Estimates, from a fitted model

Columns: ML-estimated band gap [eV]; ML-estimated Debye temperature [K]; ML-estimated volume per atom [Å³]; ML-estimated bulk modulus [GPa]
Rb0.2K0.8YTe4 is 0.96 180 34.2 29.7
Tl<sub>2</sub>BaGeS<sub>4</sub> is 2.55 168 27.2 28.2
Bi<sub>2</sub>Sn<sub>2</sub>MnTe<sub>4</sub>Se<sub>3</sub> is 0.38 169 29.5 39.2
Bi<sub>4</sub>Se<sub>3</sub>O<sub>3</sub> is 0.76 190 20.9 71
Lu<sub>0.72</sub>Yb<sub>0.28</sub>VO<sub>4</sub> is 3.62 413 12.94 147
MnNa<sub>2</sub>Ge<sub>2</sub>S<sub>6</sub> is 2.44 244 23.2 30.3
FeNaTeS [I-42d] is 0.75 199 25.3 30.6
Na2Ge2CuSe6 is 1.84 184 25.4 25.7